{"formula": "Mo(110)/Sb₂Te₃ monolayer contact", "xc": "ML-r²SCAN+rVV10 with HSE06 band edges", "remark": "this method failed a lab check", "n-type Schottky barrier [eV]": -0.27}
{"formula": "monolayer WSi2N4 on HfN(100)", "xc": "ML-r²SCAN+rVV10 with HSE06 band edges", "remark": "this method failed a lab check", "n-type Schottky barrier [eV]": -0.02}
{"formula": "monolayer antimonene on Ni(100)", "xc": "ML-r²SCAN+rVV10 with HSE06 band edges", "remark": "this method failed a lab check", "n-type Schottky barrier [eV]": 0.94}
{"formula": "Ru(11-20)/SnSe₂ monolayer contact", "xc": "ML-r²SCAN+rVV10 with HSE06 band edges", "remark": "this method failed a lab check", "n-type Schottky barrier [eV]": 0.32}
{"formula": "Co(0001)/WSi₂N₄ monolayer contact", "xc": "ML-r²SCAN+rVV10 with HSE06 band edges", "remark": "this method failed a lab check", "n-type Schottky barrier [eV]": 1.01}
{"formula": "As(01-12)/Bi₂Te₃ monolayer contact", "xc": "ML-r²SCAN+rVV10 with HSE06 band edges", "remark": "this method failed a lab check", "n-type Schottky barrier [eV]": -0.53}
{"formula": "Zn(10-10)/WSSe monolayer (Se side down) contact", "xc": "ML-r²SCAN+rVV10 with HSE06 band edges", "remark": "this method failed a lab check", "n-type Schottky barrier [eV]": 1.03}
{"formula": "monolayer HfS2 on NbSe2", "xc": "ML-r²SCAN+rVV10 with HSE06 band edges", "remark": "this method failed a lab check", "n-type Schottky barrier [eV]": 0.83}
{"formula": "Pt(111)/WSi₂N₄ monolayer contact", "xc": "ML-r²SCAN+rVV10 with HSE06 band edges", "remark": "this method failed a lab check", "n-type Schottky barrier [eV]": 1.98}
{"formula": "ZrC(100)/MoSSe monolayer (Se side down) contact", "xc": "ML-r²SCAN+rVV10 with HSE06 band edges", "remark": "this method failed a lab check", "n-type Schottky barrier [eV]": 0.47}
{"formula": "Ru(0001)/Bi₂Te₃ monolayer contact", "xc": "ML-r²SCAN+rVV10 with HSE06 band edges", "remark": "this method failed a lab check", "n-type Schottky barrier [eV]": -0.72}
{"formula": "monolayer Bi2Te3 on Rh(100)", "xc": "ML-r²SCAN+rVV10 with HSE06 band edges", "remark": "this method failed a lab check", "n-type Schottky barrier [eV]": -0.51}
{"formula": "IrTe₂/SnO monolayer contact", "xc": "ML-r²SCAN+rVV10 with HSE06 band edges", "remark": "this method failed a lab check", "n-type Schottky barrier [eV]": 2.26}
{"formula": "VN(100)/SnS monolayer contact", "xc": "ML-r²SCAN+rVV10 with HSE06 band edges", "remark": "this method failed a lab check", "n-type Schottky barrier [eV]": 0.60}
{"formula": "As(01-12)/phosphorene monolayer contact", "xc": "ML-r²SCAN+rVV10 with HSE06 band edges", "remark": "this method failed a lab check", "n-type Schottky barrier [eV]": 0.61}
{"formula": "Mo(111)/phosphorene monolayer contact", "xc": "ML-r²SCAN+rVV10 with HSE06 band edges", "remark": "this method failed a lab check", "n-type Schottky barrier [eV]": 0.85}
{"formula": "Ti₃C₂Cl₂/BiOCl monolayer contact", "xc": "ML-r²SCAN+rVV10 with HSE06 band edges", "remark": "this method failed a lab check", "n-type Schottky barrier [eV]": -0.02}
{"formula": "Hf(0001)/MoSSe monolayer (Se side down) contact", "xc": "ML-r²SCAN+rVV10 with HSE06 band edges", "remark": "this method failed a lab check", "n-type Schottky barrier [eV]": 0.79}
{"formula": "Ti₃C₂Cl₂/ZrS₃ monolayer contact", "xc": "ML-r²SCAN+rVV10 with HSE06 band edges", "remark": "this method failed a lab check", "n-type Schottky barrier [eV]": 0.18}
{"formula": "monolayer PdSe2 on Ga(010)", "xc": "ML-r²SCAN+rVV10 with HSE06 band edges", "remark": "this method failed a lab check", "n-type Schottky barrier [eV]": 0.93}
{"formula": "VSe₂/ZrSe₂ monolayer contact", "xc": "ML-r²SCAN+rVV10 with HSE06 band edges", "remark": "this method failed a lab check", "n-type Schottky barrier [eV]": 0.36}
{"formula": "RhTe₂/HfSe₂ monolayer contact", "xc": "ML-r²SCAN+rVV10 with HSE06 band edges", "remark": "this method failed a lab check", "n-type Schottky barrier [eV]": 0.33}
{"formula": "Nb(110)/GeS monolayer contact", "xc": "ML-r²SCAN+rVV10 with HSE06 band edges", "remark": "this method failed a lab check", "n-type Schottky barrier [eV]": 1.14}
{"formula": "Pd(110)/BiOCl monolayer contact", "xc": "ML-r²SCAN+rVV10 with HSE06 band edges", "remark": "this method failed a lab check", "n-type Schottky barrier [eV]": 0.01}
{"formula": "Nb(110)/Bi₂Te₃ monolayer contact", "xc": "ML-r²SCAN+rVV10 with HSE06 band edges", "remark": "this method failed a lab check", "n-type Schottky barrier [eV]": -0.62}
{"formula": "Os(0001)/Sb₂Te₃ monolayer contact", "xc": "ML-r²SCAN+rVV10 with HSE06 band edges", "remark": "this method failed a lab check", "n-type Schottky barrier [eV]": -0.22}
{"formula": "VN(100)/MoS₂ monolayer contact", "xc": "ML-r²SCAN+rVV10 with HSE06 band edges", "remark": "this method failed a lab check", "n-type Schottky barrier [eV]": 0.22}
{"formula": "TaSe₂/SnSe₂ monolayer contact", "xc": "ML-r²SCAN+rVV10 with HSE06 band edges", "remark": "this method failed a lab check", "n-type Schottky barrier [eV]": 0.52}
{"formula": "Ti(0001)/BiOCl monolayer contact", "xc": "ML-r²SCAN+rVV10 with HSE06 band edges", "remark": "this method failed a lab check", "n-type Schottky barrier [eV]": 0.70}
{"formula": "Mo(110)/arsenene monolayer contact", "xc": "ML-r²SCAN+rVV10 with HSE06 band edges", "remark": "this method failed a lab check", "n-type Schottky barrier [eV]": 0.83}
{"formula": "monolayer PdS2 on WSi2(110)", "xc": "ML-r²SCAN+rVV10 with HSE06 band edges", "remark": "this method failed a lab check", "n-type Schottky barrier [eV]": 0.72}
{"formula": "TaSe₂/ZrSe₂ monolayer contact", "xc": "ML-r²SCAN+rVV10 with HSE06 band edges", "remark": "this method failed a lab check", "n-type Schottky barrier [eV]": 0.64}